Estimated by a model fitted to DFT

ML-estimated HSE06 gives the Hf monovacancy as a nearest neighbour of As occupying one O site in HfZrO4 [Pc] (an ordered alloy) (remark: shallow levels aren't counted) a transition level above valence band (+1/-1) of 2.67 eV.

surrogate HSE06 gives the Cl_O substitutional defect next to substitutional Cd on the Zr site in monoclinic ZrO2 (remark: shallow levels aren't counted) a transition level above valence band (+3/+1) of 0.59 eV.

ML-predicted HSE06 predicts that the B-on-Zn substitution and Mg at a site normally held by Zn on neighbouring sites in zinc-blende ZnS [F-43m] (remark: shallow levels aren't counted) has a E(+1/-1) − E_VBM of 3.16 eV.

surrogate HSE06 predicts that the Fe_i-Na_i complex in polar orthorhombic HfO2 (remark: shallow levels aren't counted) has a +4/+3 charge-state transition energy above the VBM of 1.65 eV.

ML-predicted HSE06 predicts that Ge on Ga's site next to La on Ga's site in monoclinic Ga2O3 (remark: shallow levels aren't counted) has a location of ε(+2/+1) above the valence band edge of 0.32 eV.

ML-HSE06 gives Ga occupying one Zn site as a nearest neighbour of Cr at an interstitial site in wurtzite ZnO (remark: shallow levels aren't counted) a position of the +3/+2 level above the VBM of 0.97 eV.

ML-predicted HSE06 gives Mo on the B sublattice next to one O atom in an interstitial position in cubic BN (remark: shallow levels aren't counted) a +2/+1 level relative to the VBM of 1.21 eV.

ML-predicted HSE06 predicts that a nearest-neighbor pair of substitutional Se on the S sublattice and a Cu atom occupying a Mo site in 2H-MoS2 (remark: shallow levels aren't counted) has a transition level above valence band (0/-1) of 0.27 eV.

ML-predicted HSE06 gives a single Na atom replacing Si directly beside a single Re atom replacing Zr in zircon, ZrSiO4 (remark: shallow levels aren't counted) a E(-2/-3) − E_VBM of 5.02 eV.

estimated HSE06 gives F on C's site next to S on C's site in 4H-SiC [P63mc] (remark: shallow levels aren't counted) a ε(+3/+2) referenced to the valence band edge of 1.85 eV.

surrogate HSE06 gives a nearest-neighbor pair of a Li atom at an interstitial site and As at an O site in hexagonal La2O3 (remark: shallow levels aren't counted) a transition level above valence band (+4/+2) of 1.99 eV.

ML-predicted HSE06 gives a nearest-neighbor pair of a Fe_i interstitial and Be substituting for W in tungstenite (WS2) [P63/mmc] (remark: shallow levels aren't counted) a transition level for 0/-1 relative to the VBM of 0.32 eV.